Compound; Symmetry; System; Method; Remark; Result
Mg3N3Y (110) surface; #123; -; ML-r2SCAN; -; valence band maximum below the vacuum level 3.49 eV
melt-quenched amorphous SiN1.5 (ρ = 2.426 g/cm³); -; -; ML-r2SCAN+rVV10; a learned potential made the glass; energy of formation from the elements -0.88 eV atom⁻¹
PbRb2S3; #12; Pb vacancy; ML-HSE06; further charges may be stable; (0/1−) charge transition level above the VBM 1.83 eV
Ca2InSb2F; P42/mcm; (101) surface; ML-r2SCAN+rVV10; -; valence band maximum below the vacuum level 3.91 eV
Mo(110) on LaInO3(100) (orthorhombic perovskite structure); -; -; ML-r2SCAN+rVV10; this method failed a lab check; ideal work of separation 2.73 J/m^2
selenium; #152; Sb at a substitutional site, under the most favorable growth conditions for the defect; ML-r2SCAN+rVV10 with HSE06 band edges; further charges may be stable; formation energy ΔEf with the Fermi level at the center of the bandgap 0.85 eV
W (110) on GeO2 (0001) (quartz type); -; -; ML-r2SCAN+rVV10; this method failed a lab check; ideal work of separation 1.32 J/m^2
melt-quenched amorphous germanium-tellurium-sulfur (37 at.% Ge, 12 at.% Te and 51 at.% S); -; -; ML-r2SCAN+rVV10; a learned potential made the glass; energy of formation from the elements -0.20 eV atom⁻¹
Ca4InSi2; #63; -; ML-r2SCAN; -; shear modulus μ 26.5 GPa
CaHf2NiO6; #4; -; ML-HSE06; -; electronic part of the relative permittivity (εel) 4.07
melt-quenched amorphous Si26.16Mg8.72Zr2.28Y0.76O52.77N9.31; -; -; ML-r2SCAN+rVV10; a learned potential made the glass; mass density (ρ) 2.87 g/cc
Cr5O18Sr9; #36; -; ML-r2SCAN+U and HSE06; -; electronic part of the relative permittivity (εel) 4.23
Hf2TaC2Sb2; R-3m; -; ML-r2SCAN; -; shear modulus μ 30.4 GPa
P2STe2; #12; -; ML-r2SCAN; -; high-frequency dielectric constant ε∞ (r2SCAN) 17.9
a-SiO2/TmO_x/a-HfO2 (3.6×10¹⁴ Tm atoms/cm² in the interlayer); -; -; ML-r2SCAN; "a learned potential made the glass; this method failed a lab check; the HfO2 is largely crystalline"; Vth change -0.244 V
C15H10BrClO; P-1; -; ML-HSE06; -; predicted band gap Eg 3.43 eV